A machine-learned model estimated all of the following values to approximate the stated functional; they are not calculations or measurements. Some random noise has been added.

Density functional theory with ML-predicted HSE06 puts the association energy (positive means attraction) for neutral pair from neutral constituents for interstitial Cl next to interstitial O in C (Fd-3m) at about 3.56 eV.
Using ML-predicted HSE06, we find that the E_b (energy cost of separating the pair) for neutral pair from neutral constituents for S-site Br paired with interstitial Cu in 2H-tungsten disulphide (P6₃/mmc) is 0.37 eV.
For Cr on Ge's site next to Si on O's site in rutile GeO2 (P42/mnm), we find the ML-predicted HSE06 E_b for neutral pair from neutral constituents (energy released on pairing) to be 0.2 eV.
Our ML-predicted HSE06 estimate of the binding energy of the complex for neutral defects (energy cost of separating the pair) for the Moᵢ-C_O complex in m-HfO₂ is 5.76 eV.
The table lists the ML-predicted HSE06 binding energy of the complex (neutral defects, energy released on pairing) for the N$_{\mathrm{i}}$–Zr$_{\mathrm{Sn}}$ complex in rutile SnO$_{2}$ (P4$_{2}$/mnm) as 0.4 eV.
Property: E$_{b}$ (> 0 is attractive) for neutral defects; system: the vacancy–Cr complex (V$_\text{Ga}$–Cr$_\text{i}$) in gallium antimonide; ML-predicted HSE06 value: 2.75 eV.
Using ML-predicted HSE06, we find that the binding energy (positive if they attract) (between neutral defects) for the carbon-vacancy pair (C$_{\mathrm{i}}$–Vac$_{\mathrm{Y}}$) in C-type Y$_2$O$_3$ is about 6.8 eV.
With the ML-predicted HSE06 functional, the binding energy (positive if they attract) (between neutral defects) for Ag on Si's site next to interstitial Ta in ZrSiO4 (I41/amd) works out to 9.7 eV.
For the neutral-pair binding energy (positive when the pair is more stable than its separate neutral parts) of the magnesium-on-Mo substitution and an added carbon atom on top of the layer side by side in 1L-MoSe2, ML-predicted HSE06 yields about 0.9 eV.
Question: For a Cu–Ni defect pair (Cu_Zr–Ni_i) in monoclinic ZrO2, what is the binding energy (positive if they attract) (between neutral defects) in ML-predicted HSE06? Answer: about 5.0 eV.
Property: neutral-state binding energy; system: an added copper atom on top of the layer with hydrogen substituting for Se as its nearest neighbour in 1L-WSe2; ML-predicted HSE06 value: 1.99 eV.
The table lists the ML-predicted HSE06 pair binding energy (neutral charge states, negative if unbound) for a pair of adjacent defects in 1L-WSe2 comprising one tantalum atom in place of a host W atom and substitutional boron on the W site as about 0.52 eV.
Q: What is the ML-predicted HSE06 E$_{bind}$ (neutral pair from neutral constituents, positive if bound) for Sc$_{Zn}$–Ag$_{i}$ in zinc-blende ZnSe? A: 0.7 eV.
